Formula, Functional, Remark, Young's modulus [GPa]
amorphous Lu67Al33 oxide, ML-r2SCAN+rVV10, a learned potential made the glass, 124
amorphous Sr0.51La0.25Mg0.24OxNy (N/(N+O) = 0.05), ML-r2SCAN+rVV10, a learned potential made the glass, 66
amorphous Al2O3-doped HfO2 (24.2 mol% Al2O3), ML-r2SCAN+rVV10, a learned potential made the glass, 156
"amorphous ZnO-Ta2O5 (26.6 mol% Ta2O5, balance ZnO)", ML-r2SCAN+rVV10, a learned potential made the glass, 92
amorphous Hf0.62Si0.38OxNy (N/(N+O) = 0.31), ML-r2SCAN+rVV10, a learned potential made the glass, 140
amorphous Si52Al35K13 oxynitride with 31% N, ML-r2SCAN+rVV10, a learned potential made the glass, 110
amorphous Al35As10S55, ML-r2SCAN+rVV10, a learned potential made the glass, 43.9
B19Co64Hf13Sc4 glass, ML-r2SCAN, a learned potential made the glass; the modulus is about 15% above a fully relaxed glass's, 161
amorphous Ge22P9Se55Si14, ML-r2SCAN+rVV10, a learned potential made the glass, 20.6
amorphous Ge28P8S64, ML-r2SCAN+rVV10, a learned potential made the glass, 16.1
amorphous Sb30S35Se35, ML-r2SCAN+rVV10, a learned potential made the glass, 19.1
amorphous Sb15Ge17Te62Se6, ML-r2SCAN+rVV10, a learned potential made the glass, 20.7